Surrogate-model predictions

Crystal	Method	Remark	Work of separation W_sep [J/m^2]
antiperovskite Ti₃InN(100) deposited on fcc palladium(100)	surrogate r2SCAN+rVV10	-	4.4
hexagonal tungsten carbide (10-10) deposited on trirutile zinc antimonate (100)	surrogate r2SCAN+rVV10	this method failed a lab check: work of separation	1.8
hexagonal niobium diselenide (0001) deposited on zinc-blende aluminum antimonide (111)B	surrogate r2SCAN+rVV10	this method failed a lab check: work of separation	0.5
pyrochlore lanthanum zirconate (110) deposited on orthorhombic bismuth sulfide (100)	surrogate r2SCAN+rVV10	-	0.6
C40 tantalum digermanide (0001) deposited on D0a TaNi₃(100)	surrogate r2SCAN+rVV10	-	4.2
hexagonal NbAu₂(11-20) deposited on cubic LaNi₂(100)	surrogate r2SCAN+rVV10	-	3.4
La(111) on Al2O3(100) (β-gallia structure)	surrogate r2SCAN+rVV10	this method failed a lab check: a work of adhesion's change between two substrates	0.7
tetragonal Pt₃Ge(112) deposited on orthorhombic magnesium germanium nitride (010)	surrogate r2SCAN+rVV10	this method failed a lab check: work of separation	2.3
calcium(001) on top of rock salt-structured sodium fluoride (001)	surrogate r2SCAN+rVV10	this method failed a lab check: a work of adhesion's change between two substrates	0.4
α-V₃S(110) deposited on tetragonal tungsten disilicide (001)	surrogate r2SCAN+rVV10	-	3.7
tetragonal Zr₅Te₄(110) deposited on marcasite-type nickel diantimonide (010)	surrogate r2SCAN+rVV10	-	1
fcc palladium(100) deposited on tetragonal TaMoN(001)	surrogate r2SCAN+rVV10	-	2.9
hexagonal Nb₅N₆(10-10) deposited on tetragonal pentatantalum trisilicide (110)	surrogate r2SCAN+rVV10	-	4.4
Fm-3m CrN(100) on P4/nmm LaSF(001)	surrogate r2SCAN+rVV10	-	0.8
P63/mmc Ti3Al(20-21) on R-3m NaN3(01-12)	surrogate r2SCAN+rVV10	this method failed a lab check: work of separation	1
hexagonal hafnium(10-10) deposited on rhombohedral gallium oxide (01-12)	surrogate r2SCAN+rVV10	this method failed a lab check: work of separation	3.8